Estimates, from a fitted model

NaGa2AgGeS6 has an ML-estimated band gap of approximately 3.3 eV. CaCd$_{1.24}$Zn$_{0.76}$N$_{2}$ has an ML-estimated band gap of approximately 0.73 eV.